{"formula": "LiSn2", "sg": "Fd-3m", "case": "(311) surface", "xc": "ML-DFT-r2SCAN", "surface energy [J/m2]": 0.39}
{"formula": "Dy3Al6Te2Se", "sg": "P2/m", "case": "(001) surface", "xc": "ML-DFT-r2SCAN", "surface energy [J/m2]": 0.30}